According to ML-r2SCAN+rVV10, the Pb(111)/HfSiO4(101) (zircon type) interface (remark: this method failed a lab check) has an ideal work of separation of 0.67 J/m².
According to ML-r2SCAN+rVV10, the Mg(0001)/Ta2O5(111) (B-type pentoxide type) interface (remark: this method failed a lab check) has an ideal work of separation of 0.99 J/m².